Surrogate-model predictions for possibly hypothetical materials.

Formula	Functional	Remark	Work of separation [J/m²]
Pt(111) on KBr(110) (rock salt structure)	ML-r²SCAN+rVV10	this method failed a lab check	0.60
Na (110) on RuB₂ (110)	ML-r²SCAN+rVV10	this method failed a lab check	1.76
Ni(111) on CaTiO3(001) (orthorhombic perovskite structure)	ML-r²SCAN+rVV10	this method failed a lab check	1.31
Mo(110) on Ta2O5(100) (B-type pentoxide structure)	ML-r²SCAN+rVV10	this method failed a lab check	1.96
Pd(111) on PtSi(111) (MnP structure)	ML-r²SCAN+rVV10	this method failed a lab check	3.60
Au (111) on CaWO₄ (001)	ML-r²SCAN+rVV10	this method failed a lab check	0.43
Mg (0001) on Ti-terminated Ti₃SiC₂ (0001)	ML-r²SCAN+rVV10	this method failed a lab check	2.65
In (101) on HfN (110)	ML-r²SCAN+rVV10	this method failed a lab check	2.25
RuAl (110) on SnO₂ (101)	ML-r²SCAN+rVV10	this method failed a lab check	2.58
Pt (111) on quartz-type SiO₂ (0001)	ML-r²SCAN+rVV10	this method failed a lab check	0.38
Cd (0001) on baddeleyite-type ZrO₂ (001)	ML-r²SCAN+rVV10	this method failed a lab check	0.56
Nb (110) on WC-terminated W₂C (110)	ML-r²SCAN+rVV10	this method failed a lab check	4.95
Pt(001) on Si-ended Ti3SiC2(0001) (312 MAX structure)	ML-r²SCAN+rVV10	this method failed a lab check	5.08
Fe (110) on α-silicon nitride-type Si₃N₄ (10−10)	ML-r²SCAN+rVV10	this method failed a lab check	2.99
Os (0001) on LaPO₄ (001)	ML-r²SCAN+rVV10	this method failed a lab check	0.97
Zn (0001) on HfN (001)	ML-r²SCAN+rVV10	this method failed a lab check	1.84